Source of all values: a machine-learned model estimating the named method's output, not calculations or measurements. Some random noise has been added.

[ML-predicted r2SCAN] The best-site segregation energy (interface minus semiconductor interior) for Sn substituting for Si in the interfacial region of Nb3Au2/SiGe(110) (remark: an idealized interface) is -0.6 eV.
Modelling the Cu interstitial added to the vacancy-dopant cluster P3V in Si (Fd-3m) with ML-predicted HSE06, one finds that the incremental binding energy (separate cluster and interstitial minus the combined complex, all neutral) is 3.8 eV.
For an interstitial B atom in the interfacial region of Zr2Si/Si(111) (remark: an idealized interface), ML-predicted r2SCAN gives the interface segregation energy as -4.4 eV.
If you need the work of separation (relaxed, with the impurity staying on whichever surface gives the lower energy) for an interface holding 9.2e14 O atoms per square centimetre between In(101) and LiNbO3(11-20) (lithium niobate structure) (remark: this method failed a lab check: a work of adhesion's change between two substrates), ML-predicted r2SCAN+rVV10 gives 1.07 J/m².
The ML-predicted r2SCAN functional places the bulk-to-interface segregation energy for ZrGe2 on Ge(111) with Sb on a host lattice site at the interface (remark: an idealized interface) at -1.10 eV.
[ML-predicted HSE06] The neutral-pair binding energy (positive when the pair is more stable than its separate neutral parts) for interstitial Au next to Cu at an interstitial site in SiGe, ordered as zinc blende (the real alloy is random) is about 0.8 eV.
The ML-predicted HSE06 number for the total binding energy (energy released on assembling the neutral cluster from isolated neutral defects) of a vacancy decorated with one Ge and two As on adjacent substitutional sites in Si (Fd-3m) is 4.2 eV.
Within the ML-predicted r2SCAN approximation, the best-site segregation energy for the Li interstitial at the buried interface of Gd3Si5 (AlB2 type with ordered vacancies)-covered Ge(110) (remark: an idealized interface) takes the value -0.67 eV.
This section concerns Si (Fd-3m) containing Pd on a host lattice site and interstitial Pt as nearest neighbours, whose pair binding strength (energy by which the neutral pair lies below its separate neutral constituents) in ML-predicted HSE06 is about 1.90 eV.
Evaluating the neutral-pair binding energy (positive when the pair is more stable than its separate neutral parts) for one In atom in place of a host Al atom and an extra Mo atom between lattice sites in adjacent positions in the Al2O3 (C2/m) lattice with ML-predicted HSE06 gives 1.00 eV.
We consider the Os/SiGe(001) heterointerface hosting an extra Li atom between lattice sites (remark: an idealized interface), for which the ML-predicted r2SCAN segregation energy per atom (most stable interface position minus a position inside the semiconductor) is -0.6 eV.
Based on ML-predicted HSE06, the defect binding energy (pair and separate parts all uncharged, positive means bound) for an interstitial Ru atom and the Pt interstitial in adjacent positions in the zinc-blende ZnTe lattice is estimated at about 1.1 eV.
